Surrogate-model predictions

[surrogate r2SCAN+rVV10] Fm-3m YN(100) on F-43m BAs(110): work of separation = 0.7 J/m²
[surrogate r2SCAN+rVV10] ZrMo2O8(20-1) on a MgBr2(0001) substrate: work of separation = 0.2 J/m²
[surrogate r2SCAN+rVV10] Al(001)–RhSi(001) (FeSi type) interface (remark: this method has passed no lab check, and failed one on pairs that react): work of separation = 2.6 J/m²
[surrogate r2SCAN+rVV10] Ni3Si(110) on an IrAs3(110) substrate (remark: this method failed a lab check: work of separation): work of separation = 3.3 J/m²
[surrogate r2SCAN+rVV10] CsPbF3(100) on a ZnGeAs2(110) substrate: work of separation = 0.3 J/m²
[surrogate r2SCAN+rVV10] HoTe(100) on a SiC(100) (F-43m) substrate (remark: this method failed a lab check: work of separation): work of separation = 2.7 J/m²
[surrogate r2SCAN+rVV10] Ti3Al(0001) on a TlI(010) substrate (remark: this method failed a lab check: work of separation): work of separation = 1.4 J/m²
[surrogate r2SCAN+rVV10] Im-3m Ta(111) on R-3 In6WO12(0001) (remark: this method failed a lab check: work of separation): work of separation = 3.1 J/m²
[surrogate r2SCAN+rVV10] Co2MnSi(110) on a trigonal Si3N4(10-10) substrate (remark: this method failed a lab check: work of separation): work of separation = 2.2 J/m²
[surrogate r2SCAN+rVV10] ZrH2(101) on a CrB4(100) substrate: work of separation = 4.2 J/m²
[surrogate r2SCAN+rVV10] Ti2Se(010) on a Ti2N(110) substrate: work of separation = 3.5 J/m²
[surrogate r2SCAN+rVV10] TmIn3(110) on a V5Si3(110) substrate: work of separation = 2.8 J/m²
[surrogate r2SCAN+rVV10] TiSe(10-10) on a PbSe(100) substrate (remark: this method failed a lab check: work of separation): work of separation = 0.4 J/m²
[surrogate r2SCAN+rVV10] YCrO3(110) on a LiRhO2(0001) substrate: work of separation = 1.3 J/m²
[surrogate r2SCAN+rVV10] LaGa2(0001) on an As(0001) substrate: work of separation = 1.9 J/m²
[surrogate r2SCAN+rVV10] Pt(100) on a Ba2CaWO6(001) substrate (remark: this method failed a lab check: work of separation): work of separation = 1.6 J/m²
[surrogate r2SCAN+rVV10] I-43d Bi4Ge3O12(110) on Fm-3m RbI(110): work of separation = 0.6 J/m²
[surrogate r2SCAN+rVV10] Pm-3m HoHg(100) on P42/nmc ZrO2(100) (remark: this method failed a lab check: work of separation): work of separation = 2.1 J/m²
[surrogate r2SCAN+rVV10] Cmcm TaB(001) on I4/mmm Gd2BiO2(101): work of separation = 2.3 J/m²
[surrogate r2SCAN+rVV10] Ag2F(10-10) on a HgCdO2(11-1) substrate (remark: this method failed a lab check: work of separation): work of separation = 1 J/m²
[surrogate r2SCAN+rVV10] AlTi4N3(0001) on a RbHoSe2(11-20) substrate (remark: this method failed a lab check: work of separation): work of separation = 1.7 J/m²
[surrogate r2SCAN+rVV10] P6422 TaSi2(10-11) on Pm-3m CoGa(111): work of separation = 4.4 J/m²
[surrogate r2SCAN+rVV10] Pnma IrSi(011) on P42/mnm MgF2(101) (remark: this method failed a lab check: work of separation): work of separation = 0.6 J/m²
[surrogate r2SCAN+rVV10] Ta2C(10-10) on a tetragonal YSi2(101) substrate: work of separation = 4.2 J/m²
[surrogate r2SCAN+rVV10] P63/mmc Ta2AlC(0001) on P63mc GaN(0001)B (remark: this method failed a lab check: work of separation): work of separation = 4.3 J/m²
[surrogate r2SCAN+rVV10] Ca2AsI(10-14) on a ZrS3(001) substrate: work of separation = 0.4 J/m²
[surrogate r2SCAN+rVV10] MgBe2N2(10-11) on a RuAs2(010) substrate: work of separation = 0.7 J/m²
[surrogate r2SCAN+rVV10] Ca(111) on YB-ended YB2(11−21) (aluminium diboride structure) (remark: this method has passed no lab check, and failed one on pairs that react): work of separation = 1.9 J/m²
[surrogate r2SCAN+rVV10] BiCuS2(001) on a GaSb(100) substrate: work of separation = 0.5 J/m²
[surrogate r2SCAN+rVV10] Ba2Nb5O9(001) on an As2O5(100) substrate (remark: this method failed a lab check: work of separation): work of separation = 3.2 J/m²
[surrogate r2SCAN+rVV10] SrMg(111) on a ThGe(100) substrate: work of separation = 1.4 J/m²
[surrogate r2SCAN+rVV10] RhTe(10-11) on a Hf5Ge3(0001) substrate: work of separation = 3.4 J/m²